Learned estimates of DFT results for real and hypothetical materials

With ML-r2SCAN with HSE06 band edges, we obtain for the RhPb2/AlAs(110) interface (remark: this method failed a lab check) an Ec − EF at the interface of 0.96 eV.